single-layer GaTe supported on HfTe2 / ML-r²SCAN+rVV10 with HSE06 band edges (remark: this method failed a lab check) / n-type Schottky barrier height 1.28 eV
single-layer PtTe2 supported on HfTe2 / ML-r²SCAN+rVV10 with HSE06 band edges (remark: this method failed a lab check) / n-type Schottky barrier height 0.85 eV